Surrogate-model predictions:

According to ML-r²SCAN+rVV10, NaSmSe2 (P21/c) (remark: 4f levels left out) has an estimated direct band gap deformation potential ∂E$_g$,dir/∂ln V of 1.9 eV. According to ML-r²SCAN+rVV10 shifted to the HSE06 gap, tetragonal ordered Ra$_2$Bi$_2$Te$_{1.5}$S$_{3.5}$ (P-42$_1$c, tetragonal) has a birefringence at 589 nm of 0.6. According to ML-r2SCAN, orthorhombic HfScC (Pmmn, orthorhombic) has a density of states at the Fermi level of 0.53 per eV per atom. At the ML-r2SCAN level, tetragonal Rh$_8$Nb$_3$Ti$_{11}$Zr (P4/mmm, tetragonal) shows a ρ$_0$ × λ of 14 ×10⁻¹⁶ Ω m². According to ML-r2SCAN, CdGa4As4S (R3m) has a maximum thickness-shear-mode (TSM) coupling coefficient k² of 0 %. At the ML-r2SCAN level, tetragonal Zn$_2$Ga$_2$Ba (I4/mmm, tetragonal) shows a Debye-averaged speed of sound of 2.6 km/s. At the ML-r2SCAN level, monoclinic Tm$_6$ZnO$_{16}$S$_2$ (C2, monoclinic) (remark: 4f levels left out) shows an estimated V(dE_g/dV) of -2.4 eV. At the ML-r²SCAN+U and HSE06 level, trigonal Co$_2$SrF$_6$ (P-31m, trigonal) shows an optical anisotropy Δn of 0.02. According to ML-r²SCAN shifted to the HSE06 gap, PrWO4Cl (P-1) has an Abbe number V$_d$ of 36. At the ML-r2SCAN level, monoclinic Ir$_7$Cu$_4$La$_3$ (C2/m, monoclinic) shows a density of states at the Fermi level of 0.55 per eV per atom. According to ML-r2SCAN, orthorhombic ordered SnTe$_{0.25}$S$_{0.75}$ (Cmmm, orthorhombic) has an imaginary dielectric function ε$_2$ (interband only) at 0.75 eV of 13. According to ML-r2SCAN, orthorhombic Rh$_5$VMg$_4$La$_7$ (Pmm2, orthorhombic) has a vibrational free energy at 200 K of -13 meV atom⁻¹. At the ML-r²SCAN+rVV10 shifted to the HSE06 gap level, orthorhombic PdCs$_2$Br$_3$Cl (Amm2, orthorhombic) shows a Δn(λ → ∞) of 0.20. According to ML-r2SCAN, cubic Pt$_3$SrO$_4$ (Pm-3n, cubic) has a ρ$_0$ × λ of 69 ×10⁻¹⁶ Ω m². At the ML-r²SCAN+U level, rhombohedral Ti$_2$NiZnO$_6$ (R3, rhombohedral) shows a m$_h$ (∥ ab) of 5 m₀. According to ML-r2SCAN, orthorhombic Ga$_6$Fe$_6$Ni (Immm, orthorhombic) has an elastic modulus c$_{12}$ of 88 GPa. According to ML-r²SCAN+rVV10, tetragonal GaHgSb$_2$ (I-42d, tetragonal) has an imaginary dielectric function ε$_2$ (interband only) at 5 eV of 9. At the ML-r²SCAN+rVV10 level, tetragonal Ca$_4$Sb$_2$S (I-42d, tetragonal) shows a vibrational free energy at 50 K of 27 meV atom⁻¹. According to ML-rev-vdW-DF2, monoclinic NSiCl (P2$_1$/c, monoclinic) has a crystal density of 2.3 g/cm3. At the ML-r2SCAN level, monoclinic Sn$_9$Zr$_3$Mg$_3$KO$_{12}$ (P2$_1$/c, monoclinic) shows a total DOS at the Fermi energy of 0.09 per eV per atom. According to ML-r2SCAN, cubic MgTb$_2$S$_4$ (Fd-3m, cubic) has a c$_V$(298 K) of 0.34 kJ/(kg K). At the ML-r²SCAN+U level, rhombohedral Pb$_2$V$_7$K$_3$N$_6$O$_{28}$ (R-3, rhombohedral) shows an energy separation to the next conduction band of the same spin of 0.0 eV. According to ML-r2SCAN, monoclinic BeK$_2$P$_2$O$_7$ (C2/c, monoclinic) has a zero-point energy of 91 meV atom⁻¹. At the ML-r2SCAN level, monoclinic HfCaBi$_2$O$_6$ (P2$_1$/c, monoclinic) shows a vibrational free energy at 298 K of 11 meV atom⁻¹.